# Surrogate-model predictions for possibly hypothetical materials (not simulated directly)

We ran ML-r²SCAN on SrGe₆N₈ in Imm2, orthorhombic and found that its largest thickness coupling k2 is 7.77 %.

We ran ML-r²SCAN+U and HSE06 on MgFe₂O(ScO₃)₂ in R32, rhombohedral and found that its largest thickness coupling k2 is 0.19 %.

When MgHgBa2Te4 in I-42m is calculated with ML-r²SCAN+rVV10 and r²SCAN, the largest thickness coupling k2 is 1.15 %.

When Ca₃Cr₂O₇ in Cmc2₁, orthorhombic is calculated with ML-r²SCAN, the largest thickness coupling k2 is 0.67 %.

We ran ML-r²SCAN on Zn₂OS in Cm, monoclinic and found that its largest thickness coupling k2 is 2.32 %.

We ran ML-r²SCAN+rVV10 and r²SCAN on Zn₂Sn₂As₃P in C2, monoclinic and found that its largest thickness coupling k2 is 0.03 %.

When CuBe₂AlSe₄ in I-42m, tetragonal is calculated with ML-r²SCAN, the largest thickness coupling k2 is 0.22 %.

We ran ML-r²SCAN on NaGe₂N₃ in Cmc2₁, orthorhombic and found that its largest thickness coupling k2 is 1.67 %.

When Cs₃VSe₄ in I-43m, cubic is calculated with ML-r²SCAN+rVV10 and r²SCAN, the largest thickness coupling k2 is 2.45 %.

When Ra₇La₁₄MoPd₇O₃₈ in Pm, monoclinic is calculated with ML-r²SCAN and HSE06, the largest thickness coupling k2 is 0.30 %.

We ran ML-r²SCAN+rVV10 and r²SCAN on ZnHgCd₂Se₄ in R3m, rhombohedral and found that its largest thickness coupling k2 is 0.95 %.

When Ba2ScTl3Zn2O10 in P63 is calculated with ML-r²SCAN, the largest thickness coupling k2 is 1.23 %.

When Zn₈SeSO₆ in P-43m, cubic is calculated with ML-r²SCAN, the largest thickness coupling k2 is 1.13 %.

When Li₂HgSiC₂ in I-42d, tetragonal is calculated with ML-r²SCAN, the largest thickness coupling k2 is 0.11 %.

We ran ML-r²SCAN on OsSeS in P213 and found that its largest thickness coupling k2 is 0.00 %.

We ran ML-r²SCAN on BaSr3Si2 in Pmc21 and found that its largest thickness coupling k2 is 0.48 %.